Calculated results with some random noise added

Task: estimate the approximate HSE06 result for F on O's site next to Zr on Ga's site in β-Ga2O3 [C2/m] (remark: F_O–Zr_Ga(0) has rearranged away from the named sites; at or just beyond a band edge in HSE06).
Answer: (2+/0) level's depth below the conduction band minimum -0.51 eV

Q: What does approximate HSE06 give for a Sr-on-Hf substitution neighboring a W-on-Hf substitution in ordered Hf₀.₅Zr₀.₅O₂ [Pc, #7] (long-range-ordered alloy) (remark: some electrons of Sr_Hf–W_Hf(-5) may be the host's own; Sr_Hf–W_Hf(-5) may not be converged)?
A: The (3−/5−) level's depth below the conduction band minimum is 0.73 eV.

Task: estimate the approximate HSE06 result for an aluminum–oxygen divacancy in theta-aluminium oxide [C2/m, #12].
Answer: (0/−) level's depth below the conduction band minimum 5.03 eV

Q: What does approximate HSE06 give for a Si-on-In substitution neighboring a Ti-on-In substitution in c-indium sesquioxide?
A: The (3+/2+) level's depth below the conduction band minimum is 2.54 eV.

Q: What does approximate HSE06 give for a La-on-Ca substitution neighboring a native F interstitial in calcium difluoride [Fm3̄m, #225] (remark: the host may rearrange around La_Ca–F_i(-1); the host may rearrange around La_Ca–F_i(-2))?
A: The (−/2−) level's depth below the conduction band minimum is 0.11 eV.

Task: estimate the approximate HSE06 result for an As-on-N substitution neighboring a Fe-on-Ga substitution in wurtzite gallium mononitride.
Answer: (+/0) level's depth below the conduction band minimum 2.01 eV

Q: What does approximate HSE06 give for a Ta-on-Hf substitution neighboring an Y-on-Hf substitution in monoclinic hafnium dioxide [P2₁/c, #14]?
A: The (−/2−) level's depth below the conduction band minimum is -0.13 eV.

Task: estimate the approximate HSE06 result for an O-on-Se substitution neighboring a Ta-on-W substitution in 2H-tungsten(IV) selenide.
Answer: (0/−) level's depth below the conduction band minimum 1.24 eV

Q: What does approximate HSE06 give for a B-on-Mg substitution neighboring a B-on-Mg substitution in magnesium monoxide [Fm3̄m, #225]?
A: The (2+/0) level's depth below the conduction band minimum is 3.12 eV.

Q: What does approximate HSE06 give for C on As's site next to a vacancy of Al in zinc-blende AlAs [F-43m] (remark: C_As–v_Al(0) can rearrange into a lower defect; C_As–v_Al can rearrange into a lower defect)?
A: The (0/−) level's depth below the conduction band minimum is 1.78 eV.

Task: estimate the approximate HSE06 result for a P-on-Si substitution neighboring an interstitial H atom in β-trisilicon tetranitride.
Answer: (0/2−) level's depth below the conduction band minimum 1.84 eV

Task: estimate the approximate HSE06 result for O vacancy in monoclinic ZrO2 [P21/c] (remark: at or just beyond a band edge in HSE06).
Answer: (−/2−) level's depth below the conduction band minimum -0.13 eV

Task: estimate the approximate HSE06 result for Au on Si's site next to interstitial Li in diamond cubic Si [Fd-3m].
Answer: (−/2−) level's depth below the conduction band minimum 0.16 eV

Q: What does approximate HSE06 give for a vacancy of Si next to interstitial F in 4H-SiC [P63mc] (remark: v_Si–F_i(+1) can rearrange into a lower defect; v_Si–F_i can rearrange into a lower defect)?
A: The (+/0) level's depth below the conduction band minimum is 3.02 eV.

Q: What does approximate HSE06 give for an Al-on-Si substitution neighboring a B-on-Si substitution in hafnium(IV) silicate [I4₁/amd, #141] (remark: Al_Si–B_Si can rearrange into a lower defect)?
A: The (−/2−) level's depth below the conduction band minimum is 5.93 eV.

Task: estimate the approximate HSE06 result for a Be-on-B substitution neighboring a missing B atom in cubic boron monoarsenide.
Answer: (0/−) level's depth below the conduction band minimum 1.74 eV